| crystal | symmetry | system | functional | result |
|---|---|---|---|---|
| Cr4SnBi | Pmmn | - | ML-DFT-r2SCAN | plasmonic FOM (−Re ε/Im ε) at 633 nm 0.0 |
| W7Ti | R-3m | - | ML-DFT-r2SCAN | absorption cross section per unit volume of a small sphere in water from 400 to 700 nm 11 μm²/μm³ |
| Ba3MgZn2O6 | P3112 | at 300 K | ML-DFT-r2SCAN | phonon thermal conductivity κph in grains of size 100 nm 1.8 W m⁻¹ K⁻¹ |
| SbAsPo₃ | Pnma | - | ML-r2SCAN+rVV10 | bulk modulus (K) 29 GPa |
| ordered Rb₀.₅Na₀.₅S | P6̄2m | - | ML-r2SCAN+rVV10 shifted to the HSE06 gap | direct contribution to the absorption coefficient at 589 nm 0 per μm |
| Bi₆Ga₃Cr₃YO₂₄ | P1̄ | - | ML-DFT-r2SCAN | cohesion energy calculated with SO coupling 4.5 eV per atom |
| ordered Sr₁.₆Ca₂.₄NiO₅ (001) | C2/m | - | ML-DFT-r2SCAN | filled surface-state level above Ev 0.16 eV |
| CoBiSe₂ | Pnma | - | ML-r2SCAN+rVV10 | mean vibrational frequency 136 cm-1 |